# Surrogate-model predictions for materials that may not exist (not calculations)

[ML-r²SCAN] PbPtCeO6 (P312), at 300 K: percent 4-phonon contribution to τ⁻¹ of heat-carrying phonons = 4.38
[ML-GW (G0W0 from r²SCAN)] Ti9Si3BiO26 (C222, orthorhombic): estimated direct band gap = 1.69 eV
[ML-r²SCAN shifted to the HSE06 gap] HfSn4BiF17 (I-4, tetragonal): n_c(589 nm) = 1.75
[ML-r²SCAN] Ta2PdMo (Fm-3m, cubic): ε_2^inter(3 eV) = 21.2
[ML-HSE06] Cs2Ce2TiBr6Cl8 (C2/m, monoclinic): estimated direct band gap = 2.38 eV
[ML-r²SCAN] Bi4Al3Ni (Pmm2, orthorhombic): maximum plasma frequency = 5.02 eV
[ML-r²SCAN, against HSE06's band edges] Al2Ge2O7 (C2/c, monoclinic), interstitial hydrogen atom: depth ΔE of the deepest defect level from the closer of E_c and E_v = 1.10 eV
[ML-r²SCAN] ZnFeAg2 (P4/mmm, tetragonal): spectral reflectance R(λ) at 633 nm = 67.8 %
[ML-r²SCAN] Ba3Ti4Nb4O21 (I4/m, tetragonal): highest infrared intensity among the vibrational modes = 10609 km/mol
[ML-r²SCAN] AgGaGe2As4 (I-42m, tetragonal): magnetic moment = 0.000 μ_B/atom
[ML-r²SCAN] TiIrScZn (I-4m2, tetragonal): atomic volume = 16.1 Å³ per atom
[ML-r²SCAN] Y2Pt3Zn (P4mm): second-order elastic constant C13 = 93 GPa